Machine-learning estimates, not calculations

At the ML-predicted r2SCAN+rVV10 level, Fddd TiGe2(010) on R-3m LiPb(11-20) shows a work of separation W_sep of 1.1 J/m².

At the ML-predicted r2SCAN+rVV10 level, an AuSn₄(010)/MgAg(100) stack shows a work of separation W_sep of 1.5 J/m².